Values estimated by a neural network for possibly hypothetical materials (not first-principles results):

copper molybdenum oxide (Cu4MoO6) (Fdd2), substitutional Nb on the Mo site by ML-DD-RSH-CAM (remark: further charges may be stable) => E(0/1−) - E_VBM 1.45 eV
barium niobium oxide (Ba2Nb2O7) (Cmc2_1), substitutional N on the O site by ML-r²SCAN with HSE06 band edges (remark: further charges may be stable) => E(0/1−) - E_VBM 1.85 eV
Pr2(HPO3)3·H2O (P2_1/c), substitutional N on the O site by ML-HSE06 hybrid DFT (remark: further charges may be stable; 4f levels left out) => E(0/1−) - E_VBM 3.33 eV
Cd2HgSe2S (Cmc2_1), substitutional Li on the Cd site by ML-r²SCAN+rVV10 with HSE06 band edges (remark: further charges may be stable) => E(0/1−) - E_VBM 0.05 eV